Surrogate-model predictions

Task: estimate the estimated r²SCAN+rVV10 result for SrHg(111) [Pm-3m] on a vanadium(111) [Im-3m] substrate.
Answer: work of separation 2.32 J/m²

Q: What does estimated r²SCAN+rVV10 give for a potassium(110)/calcium zirconate (001) stack (remark: this method failed a lab check: a work of adhesion's change between two substrates)?
A: The work of separation is 0.47 J/m².

Q: What does estimated r²SCAN+rVV10 give for Rh(001) on GaN(10−10) (wurtzite structure) (remark: this method failed its lab check)?
A: The work of separation is 2.92 J/m².

Task: estimate the estimated r²SCAN+rVV10 result for Nb4N5(100) [I4/m] on a NdZn(110) [Pm-3m] substrate.
Answer: work of separation 2.39 J/m²